Machine-learning estimates, not calculations

Within estimated HSE06, the Na_La-V_Al pair in rhombohedral LaAlO3 is found to have a binding energy (attraction positive) for Na_La(-1) + v_Al(+2) → Na_La–v_Al(+1) of 0.96 eV.